Machine-learning estimates, not calculations

YOF in R-3m, Hf migration by the interstitial mechanism, rhombohedral, charge +2 by ML-predicted r²SCAN => migration barrier 1.87 eV
zinc-blende GaSb, vacancy-assisted diffusion of substitutional Cd on Ga sites, q=+2 by ML-estimated HSE06 => migration barrier 1.68 eV
α-quartz SiO2 in P3_221, complex of P substituting for Si and S substituting for O by ML-predicted HSE06 => E_bind (energy cost of separating the pair) for P(Si)′ + S(O)× ⇌ (P(Si)–S(O))′ 1.2 eV
3C-SiC, migration of the Co interstitial, q=+2 by ML-r²SCAN => migration barrier 2.42 eV
zinc-blende ZnSe in F-43m, Ga on Zn's site next to interstitial F by ML-estimated HSE06 => E_bind (energy cost of separating the pair) for Ga(Zn)• + F(i)′ ⇌ (Ga(Zn)–F(i))× 0.58 eV
alpha-Al2O3, complex of Cl substituting for O and Mn substituting for Al by estimated HSE06 => E_bind (energy cost of separating the pair) for Cl(O)• + Mn(Al)′′ ⇌ (Cl(O)–Mn(Al))′ 1.85 eV
ZrHfO4 in Pc, complex of La substituting for Hf and a Hf vacancy defect, ordered alloy phase by surrogate HSE06 (remark: shallow levels aren't counted) => transition level ε(−2/−3) measured from the VBM 1.91 eV
h-BN in P63/mmc, F on N's site next to Mg on B's site by ML-estimated HSE06 (remark: shallow levels aren't counted) => transition level ε(+1/0) measured from the VBM 3.79 eV